Ge0.18Sn0.82Se has an ML-estimated direct bandgap that is 0.39 electron volts.
Sr12Cd9Se13S8 has an ML-estimated direct bandgap that is 2.79 electron volts.
CuInHfTe4 has an ML-estimated direct bandgap that is 0.94 electron volts.
NaGdS3 has an ML-estimated direct bandgap that is 2.45 electron volts.